{"compound": "1L-PdS2/Au(100) interface", "method": "ML-r2SCAN+rVV10", "unrelaxed work of separation [J/m²]": 0.79}
{"compound": "monolayer PtTe2 on Os(0001)", "method": "ML-r2SCAN+rVV10", "unrelaxed work of separation [J/m²]": 1.83}
{"compound": "1L-Bi2Te3/As(01-12) interface", "method": "ML-r2SCAN+rVV10", "unrelaxed work of separation [J/m²]": 0.33}
{"compound": "1L-SnSe2/Cu3Au(111) interface", "method": "ML-r2SCAN+rVV10", "unrelaxed work of separation [J/m²]": 1.36}
{"compound": "monolayer MoSSe (Se side down) on Cd(10-10)", "method": "ML-r2SCAN+rVV10", "unrelaxed work of separation [J/m²]": 0.43}
{"compound": "monolayer GaSe on AuIn2(111)", "method": "ML-r2SCAN+rVV10", "unrelaxed work of separation [J/m²]": 0.30}
{"compound": "1L-α-In2Se3 (tetrahedral In down)/Ti(0001) interface", "method": "ML-r2SCAN+rVV10", "unrelaxed work of separation [J/m²]": 6.12}
{"compound": "monolayer arsenene on Au(100)", "method": "ML-r2SCAN+rVV10", "unrelaxed work of separation [J/m²]": 0.96}
{"compound": "monolayer TiS3 on Ca2N", "method": "ML-r2SCAN+rVV10", "unrelaxed work of separation [J/m²]": 2.91}
{"compound": "1L-WSSe (S side down)/TaC(100) interface", "method": "ML-r2SCAN+rVV10", "unrelaxed work of separation [J/m²]": 0.67}
{"compound": "1L-GeS/ZrSiS interface", "method": "ML-r2SCAN+rVV10", "unrelaxed work of separation [J/m²]": 0.32}
{"compound": "monolayer ZrS3 on ZrC(100)", "method": "ML-r2SCAN+rVV10", "unrelaxed work of separation [J/m²]": 0.58}
{"compound": "monolayer SnS2 on Re(0001)", "method": "ML-r2SCAN+rVV10", "unrelaxed work of separation [J/m²]": 6.51}
{"compound": "monolayer BiOI on Pt(100)", "method": "ML-r2SCAN+rVV10", "unrelaxed work of separation [J/m²]": 0.97}
{"compound": "1L-Bi2Se3/Pb(111) interface", "method": "ML-r2SCAN+rVV10", "unrelaxed work of separation [J/m²]": 0.45}
{"compound": "1L-ZrSe2/IrTe2 interface", "method": "ML-r2SCAN+rVV10", "unrelaxed work of separation [J/m²]": 0.30}